| Formula | Theory | Remark | Work per unit area to separate the interface into two free surfaces [J m⁻²] |
|---|---|---|---|
| TaON(100)/Mo3B2(100) stack | ML-r2SCAN+rVV10 | this method failed a lab check | 2.86 |
| P31c Ge3N4(10-10) on Fd-3m Si(110), fit 2 | ML-r2SCAN+rVV10 | this method failed a lab check | 2.78 |
| LaCuO2(01-12)/PdSe(001) stack | ML-r2SCAN+rVV10 | this method failed a lab check | 0.90 |
| P4/mbm RbAlF4(001) on Fd-3m Gd2Ti2O7(100) | ML-r2SCAN+rVV10 | this method failed a lab check | 0.47 |
| I41/amd TaBO4(100) on P63/mmc InSe(0001) | ML-r2SCAN+rVV10 | this method failed a lab check | 0.31 |
| Cu2SnTe3(010)/HfS2(0001) stack, coincidence cell 2 | ML-r2SCAN+rVV10 | this method failed a lab check | 0.19 |
| Fd-3m La2Zr2O7(110) on Immm Ti3B4(001) | ML-r2SCAN+rVV10 | this method failed a lab check | 1.47 |
| LiB3O5(100)/GdGaO3(100) stack | ML-r2SCAN+rVV10 | this method failed a lab check | 1.62 |